Estimated by a model fitted to DFT

We ran surrogate HSE06 hybrid DFT on the Ca_{Y}-Ga_{O} associate in cubic yttrium oxide [Ia3̄] (remark: shallow levels aren't counted) and found that its (0/2+) charge transition level above the VBM is 3.02 eV.